Calculated results with some random noise added

approximate HSE06 run on monoclinic HfO2, In substituting for Hf next to the Mg_Hf substitutional defect finished: binding energy (positive if they attract) (In_Hf(-1) + Mg_Hf(0) → In_Hf–Mg_Hf(-1)) = 0.63 eV